Estimated by a model fitted to DFT

compound, functional, remark, work of separation [J m-2]
P63mc MoN(10-10) on Pm-3m SrTl(110), ML-estimated r2SCAN+rVV10, -, 2
P42/mnm CoF2(100) on Fd-3m Si(111), ML-estimated r2SCAN+rVV10, -, 1.8
BaMoO4(001) (I41/a) grown on CuScO2(11-20) (P63/mmc), ML-estimated r2SCAN+rVV10, -, 1
Pm-3m ThTe(110) on Fd-3m Ti2C(110), ML-estimated r2SCAN+rVV10, -, 2.5
Be(0001) deposited on Sr-terminated orthorhombic perovskite-structured SrSnO3(010), ML-estimated r2SCAN+rVV10, this method failed a lab check: a work of adhesion's change between two substrates, 1
Pd13Te3(100) (Fd-3m) grown on RuAl(100) (Pm-3m), ML-estimated r2SCAN+rVV10, -, 3.9
BaSiO3(001) (P212121) grown on Al5C3N(0001) (P63/mmc), ML-estimated r2SCAN+rVV10, -, 0.9
HfZrO4(001) (P21) [ferroelectric hafnia (100)] grown on LaN(100) (Fm-3m), ML-estimated r2SCAN+rVV10, -, 1.8
CdF2(110) (Fm-3m) grown on Sb2S3(100) (Pnma), ML-estimated r2SCAN+rVV10, -, 0.5
Hf5Ge3(0001) (P63/mcm) grown on CoPt(100) (P4/mmm), ML-estimated r2SCAN+rVV10, -, 4.1
Nb2Se(001) (C2/m) grown on Yb3Si5(10-11) (P-62m), ML-estimated r2SCAN+rVV10, -, 1.5
Ti3SiC2(0001) (P63/mmc) grown on SrSn(010) (Cmcm), ML-estimated r2SCAN+rVV10, -, 1.7